A fitted model's guesses for materials that may not exist.

ML-r2SCAN+rVV10 run on silicon aluminum yttrium oxide glass (Al/(Si+Al+Y) = 0.23, Y/(Si+Al+Y) = 0.17) (remark: a learned potential made the glass) finished: mean bond length ⟨d⟩ = 1.828 Å